Compound & Space group & Case & Functional & Adsorption energy of H2O by r2SCAN [eV] \\
\hline
Al32 Cr30 Ge1 Te1 & Cm & (001) face & ML-r2SCAN & -0.62 \\